Surrogate-model predictions

With ML-HSE06, we obtain for F on the O sublattice with the La_Hf substitutional defect as its nearest neighbour in monoclinic HfO2 (P21/c) a complex binding energy, F_O(+1) + La_Hf(+1) → F_O–La_Hf(+2) of 0.18 eV.
Calculations on substitutional Be on the Al sublattice paired with a Co_i interstitial in α-Al2O3 with ML-predicted HSE06 yield a binding energy (positive if they attract) (Be_Al(-1) + Co_i(-1) → Be_Al–Co_i(-2)) of 0.22 eV.
Calculations on a nearest-neighbor pair of substitutional silicon on the gallium sublattice and a lanthanum atom occupying a gallium site in monoclinic Ga2O3 with estimated HSE06 yield a binding energy with pair and constituents neutral of 0.16 eV.
Calculations on Y on Ga's site next to a vacancy of Ga in wurtzite GaN with ML-predicted HSE06 yield a complex binding energy, Y_Ga(0) + v_Ga(0) → Y_Ga–v_Ga(0) of 0.57 eV.
With ML-estimated HSE06, we obtain for a complex of aluminum in place of one silicon atom and a manganese atom occupying a carbon site in 4H-SiC an equilibrium binding energy at the valence band's top of 1.86 eV.